Machine-learning estimates, not calculations

Calculations on an Ag(001) coating on WO₂(100) with ML-predicted r2SCAN+rVV10 (remark: this method has passed no lab check, and failed one on pairs that react) yield an interfacial cleavage energy of 1.15 J m-2.

Calculations on a Ti₃AlC₂(0001) [P6₃/mmc]/Pd₁₃Te₃(111) [Fd3̄m] stack with ML-predicted r2SCAN+rVV10 yield a work of separation (WoS) of 4.67 J m-2.

Calculations on P63/mmc Zn(0001) on P63mc CdBr2(0001) [4H polytype] with ML-predicted r2SCAN+rVV10 (remark: this method failed a lab check: work of separation) yield a work of separation (WoS) of 0.28 J m-2.

With ML-predicted r2SCAN+rVV10, we obtain for a Pt₃Si(111̄) [C2/m]/Pt₂Ge(112̄1) [P6̄2m] stack a work of separation (WoS) of 3.05 J m-2.

With ML-predicted r2SCAN+rVV10, we obtain for a CoSi(110) [P2₁3]/TiPtSn(110) [F4̄3m] stack (remark: this method failed a lab check: work of separation) a work of separation (WoS) of 3.52 J m-2.

With ML-predicted r2SCAN+rVV10, we obtain for a W(110) [Im3̄m]/RuO₂(100) [P4₂/mnm] stack a work of separation (WoS) of 4.91 J m-2.

Calculations on a Ta₆S(101̄) [C2/c]/LiCl(100) [Fm3̄m] stack with ML-predicted r2SCAN+rVV10 (remark: this method failed a lab check: work of separation) yield a work of separation (WoS) of 0.66 J m-2.

Calculations on a Tl(0001) coating on CaZrO₃(001) with ML-predicted r2SCAN+rVV10 (remark: this method failed a lab check: a work of adhesion's change between two substrates) yield an interfacial cleavage energy of 0.52 J m-2.

With ML-predicted r2SCAN+rVV10, we obtain for a TiC(100) [Fm3̄m]/PrMg(100) [Pm3̄m] stack a work of separation (WoS) of 2.09 J m-2.

With ML-predicted r2SCAN+rVV10, we obtain for Pm-3m YAg(100) on P-3m1 Hf2N2S(0001) (remark: this method failed a lab check: work of separation) a work of separation (WoS) of 2.49 J m-2.

With ML-predicted r2SCAN+rVV10, we obtain for a CoGa(110) [Pm3̄m]/TaSe₃(001) [P2₁/m] stack a work of separation (WoS) of 1.14 J m-2.

With ML-predicted r2SCAN+rVV10, we obtain for a Sn(100) coating on ZrSi(210) (remark: this method has passed no lab check, and failed one on pairs that react) an interfacial cleavage energy of 1.64 J m-2.

With ML-predicted r2SCAN+rVV10, we obtain for a Ti₂InN(0001) [P6₃/mmc]/RbLuSe₂(0001) [R3̄m] stack (remark: this method failed a lab check: work of separation) a work of separation (WoS) of 0.38 J m-2.

With ML-predicted r2SCAN+rVV10, we obtain for a Mo(110) coating on CeO₂(111) (remark: this method failed a lab check: a work of adhesion's change between two substrates) an interfacial cleavage energy of 2.63 J m-2.

With ML-predicted r2SCAN+rVV10, we obtain for a SiC(110) [F4̄3m]/GaSb(110) [F4̄3m] stack a work of separation (WoS) of 1.84 J m-2.

With ML-predicted r2SCAN+rVV10, we obtain for a Zr(101̄0) [P6₃/mmc]/PdGe(101) [Pnma] stack a work of separation (WoS) of 3.58 J m-2.

Calculations on Ir(111) on TaB(101) (CrB structure) with ML-predicted r2SCAN+rVV10 (remark: this method has passed no lab check, and failed one on pairs that react) yield an interfacial cleavage energy of 5.15 J m-2.

Calculations on a RuAl(110) [Pm3̄m]/Ga(111) [Cmce] stack with ML-predicted r2SCAN+rVV10 yield a work of separation (WoS) of 3.36 J m-2.

Calculations on I4/mmm NbPd3(001) on Pnma YScO3(001) with ML-predicted r2SCAN+rVV10 (remark: this method failed a lab check: work of separation) yield a work of separation (WoS) of 2.38 J m-2.

With ML-predicted r2SCAN+rVV10, we obtain for a Co₂MnSi(111) [Fm3̄m]/BiOBr(001) [P4/nmm] stack (remark: this method failed a lab check: work of separation) a work of separation (WoS) of 0.63 J m-2.

Calculations on P63/mmc Nb2AlC(0001) on Pnma LaInO3(100) with ML-predicted r2SCAN+rVV10 (remark: this method failed a lab check: work of separation) yield a work of separation (WoS) of 3.33 J m-2.

With ML-predicted r2SCAN+rVV10, we obtain for a Zr(0001) coating on HfGeO₄(001) (remark: this method failed a lab check: a work of adhesion's change between two substrates) an interfacial cleavage energy of 3.86 J m-2.

With ML-predicted r2SCAN+rVV10, we obtain for Pnna SnWO4(010) on R-3 MgPSe3(0001) a work of separation (WoS) of 0.18 J m-2.

Calculations on Im-3m Li(110) on Immm Li2PdO2(011) with ML-predicted r2SCAN+rVV10 (remark: this method failed a lab check: work of separation) yield a work of separation (WoS) of 1.1 J m-2.

Calculations on a Mg(101̄0) [P6₃/mmc]/Ta₂N(0001) [P3̄1m] stack with ML-predicted r2SCAN+rVV10 yield a work of separation (WoS) of 3.16 J m-2.

With ML-predicted r2SCAN+rVV10, we obtain for Pm-3m Ba3SnO(110) on Pm-3m KMgF3(100) (remark: this method failed a lab check: work of separation) a work of separation (WoS) of 0.44 J m-2.

With ML-predicted r2SCAN+rVV10, we obtain for Fm-3m Co2FeSi(111) on Fm-3m Pd(110) a work of separation (WoS) of 4.52 J m-2.

Calculations on Fm-3m Rh(100) on P63/mmc AgAlO2(10-10) with ML-predicted r2SCAN+rVV10 (remark: this method failed a lab check: work of separation) yield a work of separation (WoS) of 1.85 J m-2.

Calculations on a MgAg(100) [Pm3̄m]/RbPrSe₂(101̄1) [R3̄m] stack with ML-predicted r2SCAN+rVV10 (remark: this method failed a lab check: work of separation) yield a work of separation (WoS) of 0.51 J m-2.

Calculations on a NiB(111) [Cmcm]/Rh₂P(100) [Fm3̄m] stack with ML-predicted r2SCAN+rVV10 yield a work of separation (WoS) of 4.8 J m-2.

With ML-predicted r2SCAN+rVV10, we obtain for Pm-3m YbHg(110) on Ama2 Sr2GeSe4(010) (remark: this method failed a lab check: work of separation) a work of separation (WoS) of 1.38 J m-2.

Calculations on R-3c Zr3O(10-11) on Pnma LaScO3(100) with ML-predicted r2SCAN+rVV10 (remark: this method failed a lab check: work of separation) yield a work of separation (WoS) of 1.81 J m-2.